These calculated values have been blurred a little, so none is exact

Calculations on migration of the Re(Ta)–V(Ta) pair in rock-salt TaC [Fm-3m] with approximate DFT-r2SCAN (remark: The lowest form has the vacancy as far from the guest as the definition allows, so they may repel, and be kept together only by the definition) yield a migration energy (E_m) for three-dimensional transport of 5.16 eV.
With approximate DFT-HSE06, we obtain for C on O's site next to Nb on Zr's site in monoclinic ZrO2 [P21/c] an E(+3/-1) - E_VBM of 2.98 eV.
With approximate DFT-HSE06, we obtain for a pair made of hafnium on the germanium site and yttrium on the germanium site in α-quartz GeO2 (remark: Hf_Ge–Y_Ge(-1) is lower with its parts further apart; Y_Ge can rearrange into a lower defect) an E_bind (positive means attraction) for Fermi level in the middle of the gap of -0.12 eV.
With approximate DFT-r2SCAN, we obtain for Co(i) diffusion in CdTe (q = +2, unpaired electrons: 3) a migration energy (E_m) for three-dimensional transport of 0.91 eV.
Calculations on a pair made of indium on the zinc site and a vacancy on the oxygen sublattice in ZnO with approximate DFT-HSE06 yield an E_bind (positive means attraction) for neutral defects of 0.45 eV.
With approximate DFT-HSE06, we obtain for a pair made of germanium on the aluminum site and a vacancy on the nitrogen sublattice in AlN an E_CBM - E(0/-2) of 0.65 eV.
Calculations on C vacancy in 3C-SiC [F-43m] with approximate DFT-HSE06 yield an E(+2/+1) - E_VBM of 1.96 eV.
Calculations on Ge migration by the interstitial mechanism in AlAs [F-43m] (zinc-blende, charge +2) with approximate DFT-r2SCAN yield a migration energy (E_m) for three-dimensional transport of 1.69 eV.
With approximate DFT-HSE06, we obtain for a pair made of substitutional germanium and nickel at an interstitial site in Si (remark: Ge_Si–Ni_i(+1) is lower with its parts further apart; Ge_Si–Ni_i(0) is lower with its parts further apart) an E(+1/0) - E_VBM of -0.1 eV.
With approximate DFT-HSE06, we obtain for a pair made of carbon on the silicon site and the oxygen self-interstitial in alpha-quartz SiO2 (remark: the host may rearrange around C_Si–O_i(+2)) an E_bind (positive means attraction) for C(Si)⁺¹ + O(i)⁺¹ → (C(Si)–O(i))⁺² of 1.74 eV.
With approximate DFT-HSE06, we obtain for Ti on Hf's site next to a vacancy of O in HfO2 [Pca21] an E_bind (positive means attraction) for Ti(Hf)⁻² + V(O)⁻² → (Ti(Hf)–V(O))⁻⁴ of 0.05 eV.
Calculations on a pair made of magnesium on the titanium site and yttrium on the titanium site in anatase (TiO2) with approximate DFT-HSE06 (remark: the host may rearrange around Mg_Ti–Y_Ti(0)) yield an E_CBM - E(0/-1) of 2.34 eV.
Calculations on Co(i) diffusion in zinc-blende ZnS [F-43m] (q = +2, unpaired electrons: 3) with approximate DFT-r2SCAN yield a migration energy (E_m) for three-dimensional transport of 0.94 eV.
Calculations on a pair made of carbon on the gallium site and zinc on the gallium site in GaN with approximate DFT-HSE06 yield an E(+1/0) - E_VBM of 0.82 eV.
Calculations on C on N's site next to a vacancy of N in beta-Si3N4 [P63/m] with approximate DFT-HSE06 yield an E(0/-1) - E_VBM of 3.51 eV.
Calculations on N on O's site next to a vacancy of In in bixbyite In2O3 [Ia-3] with approximate DFT-HSE06 yield an E(+4/+2) - E_VBM of 1.08 eV.